ML estimates for real and hypothetical materials (not calculations):

With ML-r2SCAN, we obtain for ScSrNi₂Ga₂ (0001) (P-3m1) a WF of 2.03 eV.
Calculations on SrCu₂Pt₄W₃ (110) (F-43m) with ML-r2SCAN yield a WF of 3.85 eV.
With ML-r2SCAN+rVV10, we obtain for YGe₂ (112) (I4₁/amd) a WF of 4.10 eV.
Calculations on Sc₂Ni₂Ge (110) (C2/c) with ML-r2SCAN yield a WF of 3.09 eV.